Estimates from a network trained on simulations.

| Compound | Space group | System | Method | Remark | Result |
|---|---|---|---|---|---|
| P5C3As3 | C2/m | (101) surface | ML-DFT (PBEsol) | - | work function 5.0 eV |
| Fe2NbGe | Fm-3m | - | ML-DFT (r2SCAN) | - | plasma frequency 3.8 eV |
| NiSeF | P1̄ | - | ML-DFT (r2SCAN) | - | shear modulus 29 GPa |
| Cs₆Li₁₉Fe₃Ni₁₂O₃₀ | P1̄ | - | ML-r²SCAN+U and HSE06 | - | static dielectric constant 10 |
| Zr₅Te₄/c-BN (110) contact | - | - | ML-DFT (r2SCAN) | - | interface energy 3.1 J/m² |
| Ni₂RhPt₃ | P4/mmm | - | ML-DFT (r2SCAN) | - | shear modulus 108 GPa |
| SrSe | Fm-3m | (110) surface, from the bulk band edges | ML-hybrid DFT (HSE06) | - | ionization energy 5.1 eV |
| ZnGa₂Se₃S(011) slab | P1 | - | ML-DFT (r2SCAN) | - | surface energy 0.5 J/m² |
| Cs₂ThPb₄S₁₃ | Cm | - | ML-DFT (r2SCAN) | without LO-TO splitting | highest zone-center phonon 574 cm⁻¹ |
| Sr24V15SbO64 | R3m | - | ML-rev-vdW-DF2 | - | predicted band gap 3.6 eV |
| a-SiO₂/(Ti,Eu)Ox/a-HfO₂ (Ti:Eu = 75:25 in the interlayer) | - | - | ML-DFT (r2SCAN) | a learned potential made the glass; this method failed a lab check; the HfO2 is largely crystalline | threshold shift -0.14 V |
| NbRhCu₂ | P4/mmm | - | ML-DFT (r2SCAN) | - | bulk modulus 200 GPa |
| Pt₈Ge | I4/mmm | - | ML-DFT (r2SCAN) | - | predicted band gap 0.0 eV |
| amorphous aluminum lutetium oxynitride (Al₀.₅₂Lu₀.₄₈O₀.₅₁₆N₀.₆₅₆) | - | - | ML-r²SCAN with HSE06's shift | a learned potential made the glass; this method failed a lab check | predicted Tauc gap 3.6 eV |
| amorphous S30Si11Te53Se6 | - | - | ML-r²SCAN+D3 | a learned potential made the glass | formation energy -0.1 eV/atom |
| BaSrGa₈Ni₂O₁₆ | P1̄ | - | ML-r²SCAN+U | - | hole mass 11 m_e |
| In (110) on top of LiF (100) | - | - | ML-r²SCAN+rVV10 with HSE06 band edges | this method failed a lab check | electron barrier 5.5 eV |
| ZrTeS | P3m1 | - | ML-hybrid DFT (HSE06) | - | electronic permittivity 11 |
| BaCdCl₄(112) slab | I4₁/a | - | ML-DFT (r2SCAN) | - | ionization energy 7.5 eV |
| ThTe₂Br₂(001) slab | C2/m | - | ML-r²SCAN+rVV10 | - | ionization energy 5.7 eV |
| Hg0.125Cd0.875S0.625Se0.375/Hg0.5Mg0.5Se0.625Te0.375 on GaSb(110) | - | - | ML-HSE06 with spin–orbit coupling | this method failed a lab check | electron barrier from the first layer into the second 0.3 eV |
| LiPdIrCl₆ | P3̄1c | - | ML-DFT (r2SCAN) | - | hole mass 4 m_e |
| amorphous silicon aluminum yttrium oxynitride (Si₀.₄Al₀.₄₁Y₀.₁₉O₁.₀₇₄N₀.₄₁₈) | - | - | ML-hybrid DFT (HSE06) | a learned potential made the glass | predicted gap with tail states 4.4 eV |
| amorphous Hf82La18 oxynitride with 30% N | - | - | ML-r²SCAN with HSE06's shift | a learned potential made the glass; this method failed a lab check | predicted Tauc gap 3.6 eV |